Neural-network predictions.

ML-r²SCAN+rVV10 predicts that melt-quenched amorphous Si39Sb16Te15Se30 (remark: a learned potential made the glass) has a formation energy relative to the pure elements of -0.09 eV atom⁻¹.

ML-r²SCAN+rVV10 gives melt-quenched amorphous (HfO2)0.756(La2O3)0.116(Ta2O5)0.047(SiO2)0.081 (remark: a learned potential made the glass) a formation energy relative to the pure elements of -3.65 eV atom⁻¹.

ML-r²SCAN+rVV10 gives melt-quenched amorphous (B2O3)0.562(WO3)0.344(SiO2)0.094 (remark: a learned potential made the glass) a formation energy relative to the pure elements of -2.42 eV atom⁻¹.

ML-r²SCAN+rVV10 predicts that melt-quenched amorphous Zn14Ge8Te78 (remark: a learned potential made the glass) has a formation energy relative to the pure elements of -0.02 eV atom⁻¹.

ML-r²SCAN+rVV10 predicts that amorphous Zn61Ga29Ag10 oxide (remark: a learned potential made the glass) has a formation energy relative to the pure elements of -1.62 eV atom⁻¹.

ML-r²SCAN+rVV10 predicts that melt-quenched amorphous Ba0.67Al0.33O0.736N0.286 (remark: a learned potential made the glass) has a formation energy relative to the pure elements of -2.42 eV atom⁻¹.

ML-r²SCAN+rVV10 gives melt-quenched amorphous (In2O3)0.295(CaO)0.561(Nb2O5)0.144 (remark: a learned potential made the glass) a formation energy relative to the pure elements of -2.58 eV atom⁻¹.

ML-r²SCAN+rVV10 gives melt-quenched amorphous (Y2O3)0.619(Al2O3)0.286(MgO)0.095 (remark: a learned potential made the glass) a formation energy relative to the pure elements of -3.63 eV atom⁻¹.

ML-r²SCAN+rVV10 predicts that melt-quenched amorphous Ti41Sb35Se24 (remark: a learned potential made the glass) has a formation energy relative to the pure elements of -0.49 eV atom⁻¹.

ML-r²SCAN+rVV10 predicts that amorphous La58Zr24Hf12Ni6 oxide (remark: a learned potential made the glass) has a formation energy relative to the pure elements of -3.66 eV atom⁻¹.

ML-r²SCAN predicts that a-Fe44Co23B33 (remark: a learned potential made the glass) has a formation energy relative to the pure elements of -0.03 eV atom⁻¹.

ML-r²SCAN+rVV10 predicts that melt-quenched amorphous (HfO2)0.663(WO3)0.25(Y2O3)0.087 (remark: a learned potential made the glass) has a formation energy relative to the pure elements of -3.32 eV atom⁻¹.

ML-r²SCAN+rVV10 gives melt-quenched amorphous (SiO2)0.829(B2O3)0.105(ZrO2)0.066 (remark: a learned potential made the glass) a formation energy relative to the pure elements of -2.93 eV atom⁻¹.

ML-r²SCAN+rVV10 gives melt-quenched amorphous (TiO2)0.503(GeO2)0.354(Al2O3)0.143 (remark: a learned potential made the glass) a formation energy relative to the pure elements of -2.76 eV atom⁻¹.

ML-r²SCAN+rVV10 gives melt-quenched amorphous Si5B59N15H21 (at.%, ρ = 1.729 g/cm³) (remark: a learned potential made the glass) a formation energy relative to the pure elements of -0.20 eV atom⁻¹.

ML-r²SCAN+rVV10 gives melt-quenched amorphous (SnO2)0.68(WO3)0.32 (remark: a learned potential made the glass) a formation energy relative to the pure elements of -1.88 eV atom⁻¹.

ML-r²SCAN+rVV10 predicts that melt-quenched amorphous Si75N9H16 (at.%, ρ = 2.289 g/cm³) (remark: a learned potential made the glass) has a formation energy relative to the pure elements of 0.07 eV atom⁻¹.

ML-r²SCAN+rVV10 gives melt-quenched amorphous (SiO2)0.35(HfO2)0.33(ZrO2)0.17(TiO2)0.15 (remark: a learned potential made the glass) a formation energy relative to the pure elements of -3.36 eV atom⁻¹.

ML-r²SCAN+rVV10 gives melt-quenched amorphous (Al2O3)0.869(MgO)0.131 (remark: a learned potential made the glass) a formation energy relative to the pure elements of -3.21 eV atom⁻¹.

ML-r²SCAN gives a-Mo54Al23B23 (remark: a learned potential made the glass) a formation energy relative to the pure elements of -0.05 eV atom⁻¹.

ML-r²SCAN+rVV10 predicts that amorphous Ge45As9Te46 (remark: a learned potential made the glass) has a formation energy relative to the pure elements of 0.08 eV atom⁻¹.

ML-r²SCAN+rVV10 predicts that melt-quenched amorphous Si13As41Te26Se20 (remark: a learned potential made the glass) has a formation energy relative to the pure elements of -0.02 eV atom⁻¹.

ML-r²SCAN+rVV10 gives melt-quenched amorphous Ge13As11Sb26Te50 (remark: a learned potential made the glass) a formation energy relative to the pure elements of 0.05 eV atom⁻¹.

ML-r²SCAN+rVV10 gives melt-quenched amorphous (SiO2)0.773(Al2O3)0.092(La2O3)0.067(Ta2O5)0.067 (remark: a learned potential made the glass) a formation energy relative to the pure elements of -3.09 eV atom⁻¹.

ML-r²SCAN+rVV10 gives a-La68Mg8As24 (remark: a learned potential made the glass) a formation energy relative to the pure elements of -0.66 eV atom⁻¹.

ML-r²SCAN+rVV10 gives melt-quenched amorphous W25Si64C11 (ρ = 1.923 g/cm³) (remark: a learned potential made the glass) a formation energy relative to the pure elements of 0.35 eV atom⁻¹.

ML-r²SCAN+rVV10 predicts that melt-quenched amorphous As38Sb12Se24S26 (remark: a learned potential made the glass) has a formation energy relative to the pure elements of -0.07 eV atom⁻¹.

ML-r²SCAN+rVV10 gives melt-quenched amorphous (BaO)0.52(HfO2)0.48 (remark: a learned potential made the glass) a formation energy relative to the pure elements of -3.46 eV atom⁻¹.

ML-r²SCAN+rVV10 gives melt-quenched amorphous Ge26As33Sb41 (remark: a learned potential made the glass) a formation energy relative to the pure elements of 0.13 eV atom⁻¹.

ML-r²SCAN+rVV10 gives melt-quenched amorphous (Al2O3)0.481(ZrO2)0.43(TiO2)0.089 (remark: a learned potential made the glass) a formation energy relative to the pure elements of -3.36 eV atom⁻¹.

ML-r²SCAN+rVV10 gives amorphous Co81Mo15H4 at 2.469 g/cm³ (remark: a learned potential made the glass) a formation energy relative to the pure elements of 0.35 eV atom⁻¹.

ML-r²SCAN gives melt-quenched amorphous Nb13Co6B4H77 (remark: a learned potential made the glass) a formation energy relative to the pure elements of -0.34 eV atom⁻¹.